Estimates, from a fitted model

For each compound: ML-estimated volume per atom [Å³]; ML-estimated indentation hardness [GPa]
Ti3Ga2 | 16.54 7.8
Y3FeS5O (Pnma) | 20.1 3.99
LiCu3Mo4O12 | 10.98 7.9
In3CoNiIr2 | 16.48 5.9
Er2W5Se13 | 21.6 3.23
AgZn4H18SeIO16 | 10.25 1.47
Cs2HfNi3F12 | 15.90 2.67
Cs5Hg3Pb18 (P1, triclinic) | 36.0 0.67
Ca2MnB6O12 | 10.03 6.4
Sr2NaOsO6 | 13.19 6.1
Ir(SO4)2 | 12.95 5.8
Cs4C4ClF | 28.5 1.40
La3DyScAlO9 | 13.08 9.2
Rb3GaS3 | 31.0 1.01
CuH9INO10 | 10.03 1.16
KPH2I2O9 | 13.83 2.06